Surrogate-model predictions

surrogate r2SCAN+rVV10 gives the cerium(001)–TaN-terminated ditantalum nitride (101̄1) interface (remark: this method has passed no lab check, and failed one on pairs that react) a work of separation of 3.08 J m-2.
surrogate r2SCAN+rVV10 gives a film of Pnnm Zr₂Se(110) on Pnma dicobalt silicide (100) a work of separation of 4.76 J m-2.
surrogate r2SCAN+rVV10 predicts that Fm-3m Pd(111) on Pbca ZnAs(100) (remark: this method failed a lab check: work of separation) has a work of separation of 2.54 J m-2.
surrogate r2SCAN+rVV10 predicts that Fm-3m LaH2(111) on Fm-3m NiSi2(111) has a work of separation of 2.65 J m-2.
surrogate r2SCAN+rVV10 gives a film of Pbam Ti₉Se₂(010) on P6₃/mmc boron nitride (0001) (remark: this method failed a lab check: work of separation) a work of separation of 0.3 J m-2.
surrogate r2SCAN+rVV10 predicts that a film of P6/mmm ytterbium disilicide (112̄0) on R3m Sb₂TeSe₂(0001) (remark: this method failed a lab check: work of separation) has a work of separation of 0.62 J m-2.
surrogate r2SCAN+rVV10 gives a film of P4/mmm TaRu(101) on Fm3̄m terbium monotelluride (100) a work of separation of 2.03 J m-2.
surrogate r2SCAN+rVV10 predicts that a film of I4/mcm dihafnium silicide (101) on P6/mmm magnesium diboride (0001) has a work of separation of 4.91 J m-2.